Machine-learning estimates, not calculations

estimated r²SCAN+rVV10 predicts that WC(11-20)/ZrIr3(110) has a W_sep of 5.37 J/m^2.

estimated r²SCAN+rVV10 predicts that R-3m MoB2(10-14) on Pnma TiB(101) has a W_sep of 5.69 J/m^2.